Compound, Symmetry, Method, Remark, Result
fcc Cu(110) on top of K2NiF4-type Ba2ZrS4(101), -, ML-r2SCAN+rVV10 with HSE06 band edges, this method failed a lab check, Schottky barrier height for electrons -0.44 eV
La2NiIr, P2_1/m, ML-r2SCAN, -, bulk modulus B0 72 GPa
cubic LiBr(100) on hexagonal Ta4AlC3(0001), -, ML-r2SCAN+rVV10, this method failed a lab check, ideal work of separation 0.93 J/m^2
LaZn2In2, I4/mmm, ML-r2SCAN, -, plasma energy 4.72 eV
LiCaSb, F-43m, ML-r2SCAN+rVV10, -, estimated bandgap energy 1.62 eV
Tl2Co2(SO4)3, P2_13, ML-HSE06, -, static dielectric constant ε0 11.5
Cd9GeMo9Rh7, Pnma, ML-PBEsol, -, electrical resistivity at 300 K 46.2 μΩ·cm
CaBi2Mn3O11(111) slab, Pn-3, ML-r2SCAN, -, surface formation energy 0.80 J/m^2